Throughout this document, values are a machine-learned model's estimates of what the named functional would produce, not calculations or measurements. Some random noise has been added.

ML-estimated r2SCAN meta-GGA segregation energy (best interface site versus semiconductor bulk, negative values favour pile-up) for the Co_i defect at the interface that Si(001) forms with La2Ni3 (remark: an idealized interface): about -2.2 eV.
For the pair binding energy (neutral defects, isolated defects minus complex) of Si-site Ag adjacent to Si-site F in zinc-blende SiGe (compositionally ordered alloy), ML-estimated HSE06 hybrid DFT yields 1.1 eV.
The ML-estimated HSE06 hybrid DFT binding energy (positive if they attract) (between neutral defects) for Sc on Al's site next to interstitial Pt in rhombohedral LaAlO3 (R-3c) is 0.8 eV.
When the Cr(110)/NbB(111) interface after the addition of 0.80 ML of B (remark: not checked against measurements) is treated with ML-estimated r2SCAN meta-GGA, the relaxed work of separation (impurity left on the energetically preferred surface) is 4.9 J/m².
The ML-estimated HSE06 hybrid DFT binding energy of the complex (neutral pair from neutral constituents, isolated defects minus complex) for the La-O pair (La(Zn)–O(i)) in zinc-blende ZnS is 3.0 eV.
When a single N atom replacing Si placed at the Ti3Ir-on-Si(110) interface (remark: an idealized interface) is treated with ML-estimated r2SCAN meta-GGA, the dopant segregation energy (best interface site relative to the semiconductor interior, negative if the interface is preferred) is -2.1 eV.
ML-estimated HSE06 hybrid DFT binding energy (positive if they attract) (between neutral defects) for N on Si's site next to interstitial O in diamond cubic Si (Fd-3m): 1.2 eV.
With exchange and correlation described by ML-estimated HSE06 hybrid DFT, the binding energy (positive if they attract) (between neutral defects) for V_As-Co_Ga in CuAu-I ordered GaInAs2 (atomically ordered alloy) is 0.2 eV.
Within ML-estimated r²SCAN+rVV10, the relaxed film-substrate work of separation for W(110)/Sr-terminated SrVO3(001) with H at an areal density of 12.6 nm^-2 between film and substrate (remark: this method has passed no lab check, and failed one on pairs that react) comes to 0.43 J/m².
Our ML-estimated r²SCAN+rVV10 estimate of the work of separation for an interface holding 5.9 atoms of N per square nanometre between Cu(111) and Pd2Si(10-11) (remark: this method has passed no lab check, and failed one on pairs that react) is about 2.8 J/m².
For the binding energy (positive if they attract) (between neutral defects) for the Cu-F pair (Cu<sub>i</sub>–F<sub>O</sub>) in θ-alumina (C2/m), the ML-estimated HSE06 hybrid DFT value is -0.1 eV.
For the relaxed interfacial work of separation for YAlO3(001) covered first with 1.2e15 Cr atoms per square centimetre and then with Cr(110) (remark: this method failed a lab check: a work of adhesion's change between two substrates), the ML-estimated r²SCAN+rVV10 value is 2.1 J/m².
What does ML-estimated HSE06 hybrid DFT give for the binding energy (positive if they attract) (between neutral defects) of the strontium–hydrogen complex (SrSn–HO) in cassiterite (stannic oxide)? about 1.7 eV.
For the bulk-to-interface segregation energy for a single S atom replacing Si at the buried interface of Mo2C-covered Si(110) (remark: an idealized interface), the ML-estimated r2SCAN meta-GGA value is -2.64 eV.
Question: For arsenic at a substitutional site neighboring copper at a substitutional site in Si, what is the complex binding energy (neutral pair from neutral constituents, isolated defects minus complex) in ML-estimated HSE06 hybrid DFT? Answer: about 1.52 eV.
